Estimated by a model fitted to DFT

crystal & case & functional & result \\
\hline
4H-SiC & N_Si-Pt_C complex & estimated HSE06 & binding energy with pair and constituents neutral 2.74 eV \\
wurtzite AlN & Ti on the Al site next to a Be_i interstitial & ML-estimated HSE06 & binding energy (attraction positive) for Ti_Al(0) + Be_i(+2) → Ti_Al–Be_i(+2) 0.42 eV \\